Estimates for ideal, clean interfaces

{"formula": "RuAl(110) on SiO2(001) (α-cristobalite structure)", "xc": "ML-estimated r2SCAN+rVV10", "remark": "this method failed a lab check: a work of adhesion's change between two substrates", "work of separation [J/m²]": 1.9}
{"formula": "Pm-3n Nb3Pt(110) on P2/c ScTaO4(010)", "xc": "ML-estimated r2SCAN+rVV10", "remark": "this method failed a lab check: work of separation", "work of separation [J/m²]": 1.9}
{"formula": "Ti3AlC2(0001) (P6_3/mmc)/Ge4As2Te7(0001) (R-3m)", "xc": "ML-estimated r2SCAN+rVV10", "remark": "this method failed a lab check: work of separation", "work of separation [J/m²]": 2.41}
{"formula": "GaSb(100) (F-43m)/InGaSb2(001) (P-4m2) [zincblende (100)]", "xc": "ML-estimated r2SCAN+rVV10", "work of separation [J/m²]": 1.76}
{"formula": "V(110) (Im-3m)/SrO(100) (Fm-3m)", "xc": "ML-estimated r2SCAN+rVV10", "remark": "this method failed a lab check: work of separation", "work of separation [J/m²]": 1.2}
{"formula": "Ta4AlC3(0001) (P6_3/mmc)/MoO2(10-1) (P2_1/c)", "xc": "ML-estimated r2SCAN+rVV10", "work of separation [J/m²]": 3.76}
{"formula": "TaO2(110) (P4_2/mnm)/CuAu3(111) (Pm-3m)", "xc": "ML-estimated r2SCAN+rVV10", "work of separation [J/m²]": 1.2}
{"formula": "HfSi2(010) (Cmcm)/Mg3NF3(100) (Pm-3m)", "xc": "ML-estimated r2SCAN+rVV10", "remark": "this method failed a lab check: work of separation", "work of separation [J/m²]": 1.03}
{"formula": "Cmcm SrSn(010) on P21/c LaVO4(010)", "xc": "ML-estimated r2SCAN+rVV10", "remark": "this method failed a lab check: work of separation", "work of separation [J/m²]": 0.78}
{"formula": "FeNi(001) (P4/mmm)/Zr(0001) (P6_3/mmc)", "xc": "ML-estimated r2SCAN+rVV10", "work of separation [J/m²]": 3.87}
{"formula": "P213 RhSi(110) on Fm-3m LaTe(100)", "xc": "ML-estimated r2SCAN+rVV10", "work of separation [J/m²]": 1.85}
{"formula": "SiC(100) (F-43m)/AlInP2(001) (P-4m2) [zincblende (100)]", "xc": "ML-estimated r2SCAN+rVV10", "work of separation [J/m²]": 2.22}
{"formula": "LaS(100) (Fm-3m)/YZn(110) (Pm-3m)", "xc": "ML-estimated r2SCAN+rVV10", "work of separation [J/m²]": 1.25}
{"formula": "YbIn(110) (Pm-3m)/Mo2B(001) (I4/mcm)", "xc": "ML-estimated r2SCAN+rVV10", "work of separation [J/m²]": 3.07}
{"formula": "YNi2(111) (Fd-3m)/Sb2Te(0001) (P-3m1)", "xc": "ML-estimated r2SCAN+rVV10", "work of separation [J/m²]": 1.97}
{"formula": "P6/mmm NbAu2(10-10) on P4/nmm NdSF(001)", "xc": "ML-estimated r2SCAN+rVV10", "remark": "this method failed a lab check: work of separation", "work of separation [J/m²]": 2.22}
{"formula": "ZrC(100) (Fm-3m)/NbGa3(101) (I4/mmm)", "xc": "ML-estimated r2SCAN+rVV10", "work of separation [J/m²]": 2.27}
{"formula": "R-3m KDyS2(10-14) on Pa-3 PtAs2(110)", "xc": "ML-estimated r2SCAN+rVV10", "work of separation [J/m²]": 0.73}
{"formula": "Li3As(10-10) (P6_3/mmc)/Ca2PI(0001) (R-3m)", "xc": "ML-estimated r2SCAN+rVV10", "work of separation [J/m²]": 0.31}
{"formula": "I41/amd Mo2N(101) on Pnnm CaCl2(110)", "xc": "ML-estimated r2SCAN+rVV10", "remark": "this method failed a lab check: work of separation", "work of separation [J/m²]": 0.92}
{"formula": "YCu5(10-10) (P6/mmm)/W(100) (Pm-3n)", "xc": "ML-estimated r2SCAN+rVV10", "work of separation [J/m²]": 3.88}
{"formula": "Ir3Si4(100) (Pnma)/AlGaAs2(001) (P-4m2) [zincblende (100)]", "xc": "ML-estimated r2SCAN+rVV10", "remark": "this method failed a lab check: work of separation", "work of separation [J/m²]": 1.86}
{"formula": "P4/mmm MnIr(112) on P42/mnm MgF2(100)", "xc": "ML-estimated r2SCAN+rVV10", "remark": "this method failed a lab check: work of separation", "work of separation [J/m²]": 0.61}
{"formula": "C2/m In2Si2O7(010) on R-3m RbNdO2(0001)", "xc": "ML-estimated r2SCAN+rVV10", "work of separation [J/m²]": 0.86}
{"formula": "Sr2Nb5O9(001) (P4/mmm)/ZrIr3(111) (Pm-3m)", "xc": "ML-estimated r2SCAN+rVV10", "work of separation [J/m²]": 2.18}
{"formula": "P63/mmc C(0001) on I4/mmm Ba2PbO4(112)", "xc": "ML-estimated r2SCAN+rVV10", "remark": "this method failed a lab check: work of separation", "work of separation [J/m²]": 0.21}
{"formula": "Im-3m Nb(110) on I41md TaAs(001)", "xc": "ML-estimated r2SCAN+rVV10", "work of separation [J/m²]": 4.93}
{"formula": "P-43m Cu3TaSe4(100) on P42/nmc HfO2(001)", "xc": "ML-estimated r2SCAN+rVV10", "work of separation [J/m²]": 0.59}
{"formula": "Be(0001) (P6_3/mmc)/V3Sb(100) (Pm-3n)", "xc": "ML-estimated r2SCAN+rVV10", "work of separation [J/m²]": 2.97}
{"formula": "Pd5B2(100) (C2/c)/ZrSi(111) (Cmcm)", "xc": "ML-estimated r2SCAN+rVV10", "work of separation [J/m²]": 3.33}
{"formula": "wurtzite-type GaN(10−10) with a Mo(110) overlayer", "xc": "ML-estimated r2SCAN+rVV10", "remark": "this method failed its lab check", "work of separation [J/m²]": 3.06}
{"formula": "Pd2Si(11-21) (P-62m)/Sr3V2O8(0001) (R-3m)", "xc": "ML-estimated r2SCAN+rVV10", "remark": "this method failed a lab check: work of separation", "work of separation [J/m²]": 0.79}